# Approximate values from a learned model for real and hypothetical materials

ML-r2SCAN meta-GGA predicts that Ca2MgZn4CdSe8 (space group C2221) has a ΔHf of -1.2 eV/atom.
ML-r²SCAN+rVV10 with HSE06 band edges predicts that a MnAl (001) (P4/mmm) contact on AlN (10-10) (P63mc) (remark: this method failed a lab check) has a barrier height ΦBn of 2.6 eV.
ML-r2SCAN meta-GGA gives Cd3LuRhO6 (space group R-3c) a K0 of 147 GPa.
ML-r²SCAN, quasi-harmonic to first order predicts that K2NpPaN4 (space group R3) has a r2SCAN-calculated average linear thermal expansivity at T = 300 K of 11 ppm/°C.